Rough figures, taken from calculations and perturbed at random.

With the approximate r2SCAN+rVV10 functional, the W_sep for Y(0001) bonded to B-terminated aluminium diboride-structured YB₂(0001) works out to 5.42 J m-2.
For a Mg_Cu-Na_Cu pair in cuprite Cu₂O (remark: the host may rearrange around Mg_Cu–Na_Cu(-1); the host may rearrange around Mg_Cu(-1)), the binding energy E_b (energy cost of separating the pair) for Mg_Cu′ + Na_Cu× ⇌ (Mg_Cu–Na_Cu)′ expected from approximate HSE06 is about 0.38 eV.
Estimated metastable (2−/−) thermodynamic transition level below the conduction band edge for an Y_Hf-Y_Hf pair in ordered Hf₀.₅Zr₀.₅O₂ (Pc, long-range-ordered alloy) (approximate HSE06): about 4.7 eV.
At the approximate r²SCAN level, the shift in band alignment of Si₀.₅Ge₀.₅ with respect to silicon for substitutional Sn on Ge or Si sites at the Si₀.₅Ge₀.₅/Si(001) interface (1.69×10¹⁴ cm⁻²) (remark: the alloy is an ordered stand-in) is about 0.00 eV.
For As on Si's site next to Ge on Si's site in diamond cubic Si (Fd-3m), the binding energy E_b (energy cost of separating the pair) for As_Si• + Ge_Si× ⇌ (As_Si–Ge_Si)• at the approximate r²SCAN level of theory is about 0.3 eV.
The approximate r2SCAN+rVV10 value of the energy per unit area to separate the interface into unrelaxed slabs for 1L-MoSi₂N₄ on a TiSe₂ electrode is about 0.41 J m-2.
Here the binding energy E_b (energy cost of separating the pair) for neutral defects for a B_Si-Cᵢ pair in diamond cubic Si is given by approximate HSE06 as about 2.0 eV.
Using approximate HSE06, we find that the binding energy E_b (energy cost of separating the pair) for neutral defects for a F_O-Vac_Zn pair in zincite (ZnO) is 3.0 eV.
We report the approximate r²SCAN binding energy E_b (energy cost of separating the pair) for C_N′ + Vac_N× ⇌ (C_N–Vac_N)′ for a C_N-Vac_N pair in c-BN (remark: C_N–v_N can rearrange into a lower defect; v_N can rearrange into a lower defect) as about 0.4 eV.
The predicted relative energy (Ge site in bulk-like Si₀.₅Ge₀.₅ vs. main interface site) for substitutional Sn on Ge or Si sites at the Si₀.₅Ge₀.₅/Si(111) interface (1.95×10¹⁴ cm⁻²) (remark: the alloy is an ordered stand-in), using approximate HSE06, is about 0.0 eV.
With the approximate r²SCAN functional, the site energy w.r.t. the main interface site (substituting for As, 1st In₀.₅Al₀.₅As atomic layer) for As- or P-site Te at the In₀.₅Al₀.₅As-on-InP(001) interface (1.43×10¹⁴ cm⁻²) works out to about 0.05 eV.
We report the approximate HSE06 with spin–orbit coupling ΔE_seg (bulk reference) for Al replacing Ge at site 4 of an amorphous Ti₀.₃₃(Si,Ge)0.67 film in contact with Si₀.₅Ge₀.₅ (sample 4, coordination: 2 Ti, 3 Ge, 1 Si) as about -1.3 eV.
At the approximate r²SCAN level, the minimum segregation energy for Li in Al at 800 K is about -0.2 eV.
